ML estimates for known or invented materials.

Q: What does ML-r2SCAN+rVV10 give for RbDyCdS3 (space group Cmcm) (for T = 300 K)?
A: The four-phonon share of heat-carrying phonon scattering in per cent is 17.5.

Q: What does ML-r2SCAN give for La2Y3Hf3Zr2In30 (space group P4/mmm)?
A: The C_abs/V of a small sphere in water (700–1350 nm) is 3.96 μm²/μm³.

Q: What does ML-r2SCAN give for Y3Zn2I3 (space group Cmcm)?
A: The C33 is 66 GPa.

Task: estimate the ML-r2SCAN+rVV10 result for RbYZnAgSbSe6 (space group Cmme).
Answer: splitting of the top two valence bands 0.094 eV

Task: estimate the ML-r2SCAN result for Na2Sr4Pu3ScO14 (space group Cm).
Answer: m*h,∥c 8.0 m₀

Q: What does ML-r2SCAN give for GaSi3Pt2Rh2 (space group Fm-3m)?
A: The interband part of Im ε(ω) at a photon energy of 5 eV is 9.0.

Task: estimate the ML-r2SCAN result for BaSi2 (space group Pnma) (for T = 300 K).
Answer: percentage contribution of tunneling to thermal conductivity 7.6

Task: estimate the ML-r2SCAN+U+rVV10 result for K3Na3MnBr8 (space group R-3m).
Answer: ΔE to next CB (same spin) 0.30 eV